| crystal | space group | functional | hole effective mass [m_e] |
|---|---|---|---|
| SrCa3Mn4S2O6 | P21/c | ML-r²SCAN | 5.1 |